Machine-learning estimates, not calculations

surrogate r2SCAN+rVV10 run on Fm-3m Ir(111) on Pnnm CuSe2(001) finished: work per unit area to separate the interface into two free surfaces = 2.45 J m⁻²
surrogate r2SCAN+rVV10 run on CuAl₂(211)/KSmS₂(101̄4) interface (remark: this method failed a lab check: work of separation) finished: work per unit area to separate the interface into two free surfaces = 0.9 J m⁻²
surrogate r2SCAN+rVV10 run on I4/mmm Pt2Si(101) on P-3m1 Ti2O(10-10) finished: work per unit area to separate the interface into two free surfaces = 4.38 J m⁻²
surrogate r2SCAN+rVV10 run on Fe(110)/CuAl2-structured Ta₂Si(112) (remark: this method has passed no lab check, and failed one on pairs that react) finished: reversible work per unit area to separate the interface into two free surfaces = 4.38 J m⁻²
surrogate r2SCAN+rVV10 run on GaSb(100)/ThCl₄(001) interface finished: work per unit area to separate the interface into two free surfaces = 0.43 J m⁻²
surrogate r2SCAN+rVV10 run on I4/mmm TiGa3(001) on Cmc21 Y3GaO6(110) (remark: this method failed a lab check: work of separation) finished: work per unit area to separate the interface into two free surfaces = 1.11 J m⁻²
surrogate r2SCAN+rVV10 run on Co(0001)/calcite-structured CaCO₃(101̄4) (remark: this method failed a lab check: a work of adhesion's change between two substrates) finished: reversible work per unit area to separate the interface into two free surfaces = 0.72 J m⁻²
surrogate r2SCAN+rVV10 run on ZrN(100)/IrSi(010) interface finished: work per unit area to separate the interface into two free surfaces = 2.58 J m⁻²
surrogate r2SCAN+rVV10 run on ZrSe₃(001)/Bi₂Te₂S(0001) interface finished: work per unit area to separate the interface into two free surfaces = 0.31 J m⁻²
surrogate r2SCAN+rVV10 run on Pnnm Pd2B(101) on Fm-3m Ir(110) finished: work per unit area to separate the interface into two free surfaces = 4.6 J m⁻²
surrogate r2SCAN+rVV10 run on TmTl(100)/TiRu(111) interface finished: work per unit area to separate the interface into two free surfaces = 3.78 J m⁻²
surrogate r2SCAN+rVV10 run on HfB₂(101̄1)/RuAl(110) interface finished: work per unit area to separate the interface into two free surfaces = 4.65 J m⁻²
surrogate r2SCAN+rVV10 run on CaNb₂O₆(100)/NaNO₃(112̄0) interface finished: work per unit area to separate the interface into two free surfaces = 0.53 J m⁻²
surrogate r2SCAN+rVV10 run on Ni(100)/VN(100) interface finished: work per unit area to separate the interface into two free surfaces = 2.91 J m⁻²
surrogate r2SCAN+rVV10 run on Ir₂Si(100)/cubic ZnS(110) interface (remark: this method failed a lab check: work of separation) finished: work per unit area to separate the interface into two free surfaces = 1.84 J m⁻²
surrogate r2SCAN+rVV10 run on AgGaSe₂(101)/PbS(110) interface finished: work per unit area to separate the interface into two free surfaces = 0.53 J m⁻²
surrogate r2SCAN+rVV10 run on ZrRu(110)/TlBiTe₂(0001) interface (remark: this method failed a lab check: work of separation) finished: work per unit area to separate the interface into two free surfaces = 1.64 J m⁻²
surrogate r2SCAN+rVV10 run on BaZrO₃(100)/YNiBi(100) interface finished: work per unit area to separate the interface into two free surfaces = 1.49 J m⁻²
surrogate r2SCAN+rVV10 run on P-6m2 WC(11-20) on R-3c AlF3(01-12) (remark: this method failed a lab check: work of separation) finished: work per unit area to separate the interface into two free surfaces = 0.88 J m⁻²
surrogate r2SCAN+rVV10 run on P63/mmc Zr(10-11) on I4/mmm SrGa4(112) finished: work per unit area to separate the interface into two free surfaces = 2.5 J m⁻²
surrogate r2SCAN+rVV10 run on MgGeAs₂(110)/KZnF₃(110) interface finished: work per unit area to separate the interface into two free surfaces = 0.98 J m⁻²
surrogate r2SCAN+rVV10 run on P3121 BeF2(10-10) on P2/c ScTaO4(010) finished: work per unit area to separate the interface into two free surfaces = 1.6 J m⁻²
surrogate r2SCAN+rVV10 run on SiTe₂(011̄1)/In(001) interface finished: work per unit area to separate the interface into two free surfaces = 0.55 J m⁻²
surrogate r2SCAN+rVV10 run on Nb₃Si(100)/A15 W(100) interface finished: work per unit area to separate the interface into two free surfaces = 5.74 J m⁻²